| formula | symmetry | functional | lowest volume plasmon energy Ep [eV] |
|---|---|---|---|
| PtCuGa | P3m1 | ML-DFT-r2SCAN | 16.1 |
| Ca3Ni7Ga2 | R-3m | ML-DFT-r2SCAN | 11.5 |
| Sc2Ni3Al | R-3m | ML-DFT-r2SCAN | 14.9 |
| YHf3Co2 | Pmc21 | ML-DFT-r2SCAN | 15.7 |
| InTe2 | P4/nmm | ML-r2SCAN+rVV10 | 13.9 |
| InNi4Se8 | F-43m | ML-DFT-r2SCAN | 19.4 |
| Ta5Tl2V5Bi4 | Amm2 | ML-DFT-r2SCAN | 17.2 |
| Au5Pd6Sb | Cmmm | ML-DFT-r2SCAN | 20.5 |
| La3GaCoPt4Rh6 | R-3m | ML-DFT-r2SCAN | 11.3 |
| InC | Immm | ML-r2SCAN+rVV10 | 8.6 |
| La3Nb2C6 | I4/mmm | ML-DFT-r2SCAN | 12.9 |
| Ca7Sn | Fm-3m | ML-DFT-r2SCAN | 9.2 |